Neural-network predictions for known or invented materials (not first-principles results)

With ML-r2SCAN+rVV10, we obtain for 1L GeSe contacted by Hf (10-10) an unrelaxed interfacial cleavage energy of 4.85 J/m^2.

With ML-r²SCAN, we obtain for RbK2Mg3H9 (R-3m) an effective mass of electrons of 0.44 m₀.